ML-r2SCAN with hybrid band edges gives a film of amorphous P<sub>0.8</sub>Ga<sub>0.2</sub>O<sub>2.3</sub> on Ge (remark: a learned potential made the glass; this method failed a lab check) a conduction band offset E<sub>c</sub>(P<sub>0.8</sub>Ga<sub>0.2</sub>O<sub>2.3</sub>) − E<sub>c</sub>(Ge) of 4.21 eV.
ML-r2SCAN meta-GGA predicts that Ag in dilute solid solution in In in I4/mmm, #139 has a heat of solution with respect to the pure elemental solute of 0.30 eV.
ML-r2SCAN+rVV10 predicts that the interface between Cu<sub>3</sub>Au (111) and Li-terminated LiAlO<sub>2</sub> (101) (remark: this method failed a lab check) has a work of separation (WoS) of 0.66 J/m2.
ML-r2SCAN+rVV10 gives the interface between Fe (110) and YOF (0001) (remark: this method failed a lab check) a work of separation (WoS) of 0.56 J/m2.
ML-HSE06 hybrid DFT gives Rb<sub>2</sub>GeTeSe<sub>2</sub> in C2/m, #12 a predicted E<sub>gap</sub> of 2.02 eV.
ML-RPBE gives the (201) surface of Lu2Co2Sn in P4/mbm an E<sub>ad</sub> of H using RPBE of -0.69 eV.
ML-r2SCAN meta-GGA predicts that VHf deposited on amorphous Al<sub>2</sub>O<sub>3</sub> (remark: a learned potential made the glass) has an unrelaxed work of separation of 3.79 J/m2.
ML-r2SCAN+rVV10 gives non-crystalline La–Si–Hf–O (17 at.% La, 10.5 at.% Si, 8.7 at.% Hf and 63.8 at.% O) (remark: a learned potential made the glass) an E<sub>form</sub> of -3.57 eV atom⁻¹.
ML-r2SCAN+U and HSE06 predicts that BaCrSn2F8 in P1 has an optical dielectric constant of 2.79.
ML-r2SCAN+rVV10 predicts that RbCd3GaTe5 in P212121 has a B<sub>0</sub> of 27.6 GPa.
ML-r2SCAN+rVV10 with HSE06 band edges gives In<sub>2</sub>Se<sub>3</sub> (10-10) [P6<sub>1</sub>] on top of SrZn<sub>2</sub>P<sub>2</sub> (0001) [P-3m1] a valence band offset E<sub>v</sub>(In<sub>2</sub>Se<sub>3</sub>) − E<sub>v</sub>(SrZn<sub>2</sub>P<sub>2</sub>) of -0.89 eV.
ML-r2SCAN meta-GGA gives the CaGdZn<sub>5</sub>O<sub>6</sub> (1-10) surface in P1, #1 a surface energy σ of 0.77 J/m2.
ML-HSE06 + SOC gives the ZnTe<sub>0.375</sub>Se<sub>0.625</sub>–InP heterointerface, strained to Al<sub>0.75</sub>Ga<sub>0.25</sub>P (001) (remark: this method failed a lab check) a valence band offset E<sub>v</sub>(ZnSe<sub>0.625</sub>Te<sub>0.375</sub>) − E<sub>v</sub>(InP) of 0.08 eV.
ML-r2SCAN meta-GGA gives Y<sub>9</sub>Nb<sub>2</sub>Fe<sub>3</sub>Ge<sub>12</sub>Pt<sub>7</sub> in C2/m, #12 a B<sub>0</sub> of 123 GPa.
ML-r2SCAN meta-GGA gives the c-BN (110)–HfNi<sub>2</sub>Si<sub>2</sub> interface an interfacial energy γ of 3.39 J/m2.
ML-GW (G0W0@r2SCAN) gives Ba<sub>4</sub>Mg<sub>5</sub>Si<sub>4</sub>O<sub>22</sub> in C2/m, #12 a predicted E<sub>gap</sub> of 6.64 eV.